# Values estimated by a neural network for possibly hypothetical materials (not simulated directly)

crystal	space group	case	theory	remark	result
Bi15ScO24	R-3, #148	-	ML-r²SCAN+U	-	shear modulus G 29.6 GPa
Y6Zr2Al	Immm, #71	-	ML-r²SCAN	-	ħω_p 1.53 eV
RbRhBP2O8(OH)	P2_1/c, #14	-	ML-r²SCAN+U	-	hole eff. mass 7.3 m_e
YSeCl	P2_1/m, #11	vacancy on the Cl sublattice	ML-HSE	further charges may be stable	donor level (+/0) above Ev 2.66 eV
AlGaAs2(100) [zincblende (110)]/B(10-11), coincidence cell 2	-	-	ML-r²SCAN+rVV10	this method failed a lab check	W_sep 2.20 J/m2
Ti3NiTm2N	Fd-3m	Tm and Ni on each other's sites, charge: 0	ML-r²SCAN	-	ΔE for site exchange of a nearby atom pair 3.28 eV
MnNiP4(001)	P2/m, #10	-	ML-r²SCAN	-	specific surface energy 1.26 J/m2
In0.5625Ga0.4375As/In0.4375Al0.5625Sb on InP(001)	-	-	ML-HSE06 + SOC	this method failed a lab check	conduction band lineup (In0.4375Al0.5625Sb measured from In0.5625Ga0.4375As) 0.86 eV
NbN on InAs(001)	-	-	ML-r²SCAN	-	specific interface energy γi 0.54 J/m2
AlHf4N5(211)	I4/m, #87	-	ML-r²SCAN	-	ΔE_F* (r2SCAN) -2.87 eV
Cu3Au(111)/YVO4(100) stack	-	-	ML-r²SCAN+rVV10 with HSE06 band edges	-	n-type SBH 0.42 eV
amorphous Si31.7Al4.7O49.6N14	-	-	ML-r²SCAN	a learned potential made the glass	formation energy per atom -2.44 eV atom⁻¹